Task: estimate the ML-r2SCAN result for the (110) surface of Ti2C3 in I-43d.
Answer: work function φ 4.08 eV

Task: estimate the ML-r²SCAN with HSE06 band edges result for B vacancy in NaLi2BO3 in Aem2 (remark: further charges may be stable).
Answer: (0/-1) CTL above the VBM 2.69 eV

Task: estimate the ML-r2SCAN result for the LaTa/a-HfO2 interface (remark: a learned potential made the glass).
Answer: work of adhesion Wad for rigid separation 2.83 J/m2

Task: estimate the ML-r2SCAN result for AlCaCsP2 in #66 (temperature: 300).
Answer: average LTC at 300 K excluding isotope scattering, from r2SCAN Boltzmann transport calculations 3.14 W/m-K